At the ML-hybrid DFT (HSE06) level, Pr3RhTe4 (P32) shows an ion-clamped dielectric constant of 12. According to ML-r2SCAN+rVV10, (Al2O3)0.471(HfO2)0.368(GeO2)0.162 glass (remark: a learned potential made the glass) has a density ρ of 5.3 g/cm³. At the ML-DFT (r2SCAN) level, Sn2Ta5Sb (#140) shows an incompressibility of 178 GPa. At the ML-DFT (r2SCAN) level, Al8PdY2 (#123) shows an incompressibility of 89 GPa. At the ML-r2SCAN with HSE06's shift level, Fe13Sb10Se48S29 glass (at.%) (remark: a learned potential made the glass; this method failed a lab check) shows an estimated E_g (Tauc) of 1.4 eV. At the ML-DFT (r2SCAN) level, Au2Rh3Ir3NiNb3 (#47) shows an estimated band gap of 0.0 eV. According to ML-DFT (r2SCAN), Tl3IF8 (#221) has a hole effective mass m_h* of 3.0 m₀. According to ML-RPBE, a (112)-oriented surface of Al4IrRh3 (#47) has an oxygen adsorption energy calculated with the RPBE functional of -0.3 eV. At the ML-r2SCAN+rVV10 level, Pd2CrSBr5 (#160) shows a hole effective mass m_h* of 3.0 m₀. According to ML-DFT-PBEsol, a (101)-oriented surface of NiZr2Si4Te2 (#139) has a surface formation energy of 0.9 J m-2. At the ML-DFT (r2SCAN) level, the (116) surface of CaSc2Os3Si9 (I4mm) shows a surface formation energy of 1.5 J m-2. At the ML-r2SCAN+rVV10 level, Zn41Te47Se12 glass (at.%) (remark: a learned potential made the glass) shows a density ρ of 5.3 g/cm³. According to ML-r2SCAN+U, Cr4SF11 (#3) has an enthalpy of formation of -2.8 eV atom⁻¹. At the ML-DFT (r2SCAN) level, a (130)-oriented surface of Pd3EuSr2 (#71) shows an electron work function of 2.6 eV. At the ML-r2SCAN+rVV10 level, Al8Mg4CaSi2O21 (#2) (remark: without LO-TO splitting) shows a highest optical phonon frequency at Γ of 999 cm-1. According to ML-r2SCAN+rVV10 with HSE06 band edges, In2AsP(112) [P-4m2] [zincblende (110)] with a Cs(110) [Im-3m] overlayer (remark: this method failed a lab check) has an n-type Schottky barrier of -0.2 eV. According to ML-r2SCAN with HSE06 band edges, a missing O atom in Ba2YC2O6Cl3 (#60) (remark: further charges may be stable) has a (1-/0) acceptor level above the valence band of 5.7 eV. According to ML-r2SCAN+U, K5NaSe2N6O24 (#12) (remark: without LO-TO splitting) has a highest optical phonon frequency at Γ of 1449 cm-1. At the ML-DFT (r2SCAN) level, an Au3Zn contact to diamond(110) shows an interfacial energy of 4.5 J m-2. At the ML-r2SCAN+U level, a (100)-oriented surface of V2NiMg2O8 (#15) shows a valence band maximum below the vacuum level of 7.3 eV. At the ML-r2SCAN+rVV10 level, Ag(111) on Mo2N(001) (anti-anatase structure) (remark: this method failed a lab check) shows an interfacial work of separation of 2.3 J m-2. At the ML-r2SCAN with HSE06 band edges level, a RuO2 contact to 4H-SiC(0001) (remark: this method failed a lab check) shows an n-type Schottky barrier of 1.8 eV. According to ML-DFT (r2SCAN), a crystalline AlNb gate on a-Al2O3 (remark: a learned potential made the glass; this method failed a lab check) has an effective gate work function φ_m,eff of 3.9 eV. According to ML-r2SCANh, Sn5Ca3Ba2O15 (#23) (remark: without LO-TO splitting) has a highest optical phonon frequency at Γ of 759 cm-1.